Estimates, from a fitted model

Columns: ML-estimated volume per atom [Å³]; ML-estimated Debye temperature [K]
BaLa2NiSe5: 26.4 217
Co0.7P2Fe0.3BH5NO9: 9.74 476
potassium calcium fluoride K2CaF4: 17.63 366
NdAlCd intermetallic: 23.9 278
Cd(MgAs)2: 21.9 279
La0.93Y0.07TaO2N: 13.35 406
PCs6CO3F6: 23.0 158
bismuth chromium manganese oxide BiCr0.26Mn0.74O3: 12.60 320